Estimates, from a fitted model

# ML-estimated band-gap energy [eV]; ML-estimated characteristic Debye temperature [K]
Rb3Ca6Ho3MoO14 3.0 400
Cs2Sn2IBr4.92Cl0.08 1.7 130
RbK2As 0.9 180
trigonal BaAg2SiS4 (P3121) 2.5 220
B0.25Cr0.75OF 3.3 560
C2/c Nd2S4O11 5.1 300
CeTm0.99In0.01S3 1.3 280
LiInO4 4.0 470
Na1.8Cs0.2MgGaF7 9.0 410
P4/nbm CeCsSe4 1.6 170
Ba3Na2Bi4O10 2.9 230
MgZn5B6Ir3O21 2.8 480
K2SiCu0.04Ag2.96P3 1.4 240
CaAgI3 3.8 130
Cu1.98Tl0.02WS4 2.1 220
Cr1.96Se2.7O0.3 0.76 280
SrLi2Sn0.08Ge0.92S4 3.6 320
trigonal HoTeBr (P3m1) 2.1 160
Al0.2Ga0.8GeTe 1.1 210
ordered KGaTe0.5S1.5 2.8 220
In0.01Si0.99 1.1 590
Ba0.4Ca0.3Sr0.3MoO3.95As0.05 4.0 340
C2H7B3Se 4.3 300
NaLa0.92Y0.08Ga4Se8 2.5 210